Properties predicted by machine learning (not simulated directly).

* CdS(11-20) (P6_3mc) contacted by Co2FeGa(110) (Fm-3m): ML-r2SCAN+rVV10 with HSE06 band edges (remark: this method failed a lab check) Schottky barrier Φn -0.08 eV
* KRb2P [#194], calculated at 300 K: ML-r2SCAN+rVV10 kL (no isotope scattering) 0.75 W/m·K
* Mg(10-10)/1L MoSSe (Se side down): ML-r2SCAN+rVV10 with HSE06 band edges (remark: this method failed a lab check) Schottky barrier Φn 0.55 eV
* VRhIn2Zn2O9 [#63]: ML-HSE06 predicted band-gap energy 2.44 eV
* ReZn7Ca7Cs15Cl46 [#225]: ML-r2SCAN+rVV10 me* 6.1 m_0
* Al6Sb4Te3 (10-10) [#146]: ML-r2SCAN+rVV10 surface energy σ 0.64 J m⁻²
* Sn5Te4 [P-31m], (10-11) surface: ML-r2SCAN work function φ 4.24 eV
* Ge0.90625Si0.09375/Ge0.5625Si0.4375 interface on Si(001): ML-HSE06 + spin-orbit coupling (remark: this method failed a lab check) conduction band discontinuity ΔEc (positive if higher in Si0.4375Ge0.5625) -0.15 eV
* crystalline Mo3Pd on amorphous ZrO2: ML-r2SCAN (remark: a learned potential made the glass) rigid work of separation 2.66 J m⁻²
* GaAgS2 [#122], temperature: 300: ML-r2SCAN+rVV10 directionally averaged lattice thermal conductivity κl at 300 K for a monoisotopic composition (Peierls–Boltzmann equation, r2SCAN) 0.90 W/m·K
* TiV4O12 [P21/c]: ML-r2SCAN high-frequency dielectric constant ε∞ 4.93
* GaSc2 [#140]: ML-r2SCAN K0 74 GPa